Estimated by a model fitted to DFT

We ran ML-estimated hybrid DFT (HSE06) on As on O's site next to interstitial F in monoclinic HfO2 (P21/c) and found that its binding energy Eb for As_{O}⁺⁵ + Fᵢ⁻¹ ⇌ (As_{O}–Fᵢ)⁺⁴ (positive if bound) is 2.61 eV.
We ran ML-hybrid DFT (HSE06) on a complex of a Sr dopant on a La site and Cl at an interstitial site in rhombohedral LaAlO₃ (No. 167) and found that its binding energy Eb for EF at midgap (positive if bound) is 0.3 eV.